Estimates, from a fitted model

ML-estimated energy of formation [eV/atom]:
B4.222C0.9As0.1 -0.15
cesium metazirconate -2.76
dicesium selenide -1.32
V2Ga2Zr3F18 -3.39
LuRh3 -0.56
cesium dibromoiodate(I) (No. 166) -1.17
SiCu -0.04
Rb2CaSnI2Br6 -1.51